These calculated values have been blurred a little, so none is exact

* InGaZnO<sub>4</sub> (indium gallium zinc oxide) in No. 10, silicon–hafnium complex (Si<sub>Ga</sub>–Hf<sub>In</sub>), long-range-ordered alloy: approximate HSE06 pairing energy (neutral defects, isolated defects minus complex) -0.2 eV
* bixbyite In2O3 in Ia-3, Ga on In's site next to N on O's site: approximate HSE06 (2+/+) double donor level above the valence band 2.21 eV
* α-quartz SiO<sub>2</sub> in No. 154, vacancy–carbon complex (Va<sub>O</sub>–C<sub>Si</sub>): approximate HSE06 (remark: some electrons of C_Si(-2) may be the host's own; the host may rearrange around C_Si(-2)) pairing energy ((C<sub>Si</sub>–Va<sub>O</sub>)[2-] formed from C<sub>Si</sub>[2-] + Va<sub>O</sub>[0], isolated defects minus complex) 1.09 eV
* Si, bismuth–bismuth complex (Bi<sub>Si</sub>–Bi<sub>Si</sub>): approximate HSE06 pairing energy ((Bi<sub>Si</sub>–Bi<sub>Si</sub>)[2+] formed from Bi<sub>Si</sub>[+] + Bi<sub>Si</sub>[+], isolated defects minus complex) -1.02 eV
* AlN (aluminum nitride), zinc–sulfur complex (Zn<sub>Al</sub>–S<sub>N</sub>): approximate HSE06 pairing energy (neutral defects, isolated defects minus complex) 5.87 eV
* HfO<sub>2</sub> (hafnium oxide) in No. 29, silicon–lanthanum complex (Si<sub>Hf</sub>–La<sub>Hf</sub>): approximate HSE06 (remark: some electrons of La_Hf–Si_Hf(-3) may be the host's own) (-/3-) transition level above the valence band 5.7 eV
* beta-Ga<sub>2</sub>O<sub>3</sub>, chlorine–beryllium complex (Cl<sub>O</sub>–Be<sub>Ga</sub>): approximate HSE06 (+/0) donor level above the valence band 0.73 eV
* MgO (magnesium oxide), hydrogen–vacancy complex (H<sub>i</sub>–Va<sub>O</sub>): approximate HSE06 (remark: the atom fills the vacancy) (3+/+) transition level above the valence band 0.69 eV
* zinc-blende GaAs in F-43m, In on Ga's site next to Sn on Ga's site: approximate HSE06 pairing energy ((In<sub>Ga</sub>–Sn<sub>Ga</sub>)[+] formed from In<sub>Ga</sub>[0] + Sn<sub>Ga</sub>[+], isolated defects minus complex) -0.26 eV
* La<sub>2</sub>O<sub>3</sub> (lanthanum oxide) in No. 164, silver interstitial migration, hexagonal, charge state +1: approximate r²SCAN migration energy for two-dimensional diffusion in the (0 0 1) plane 0.83 eV
* BAs in F-43m, Co migration by the interstitial mechanism, zinc-blende, charge 0, unpaired electrons: 1: approximate r²SCAN E<sub>m</sub> (3D) 1.55 eV
* ordered Hf<sub>0.5</sub>Zr<sub>0.5</sub>O<sub>2</sub> in No. 7, yttrium–gallium complex (Y<sub>Hf</sub>–Ga<sub>Hf</sub>), long-range-ordered alloy: approximate HSE06 pairing energy (Fermi level in the middle of the gap, isolated defects minus complex) -0.08 eV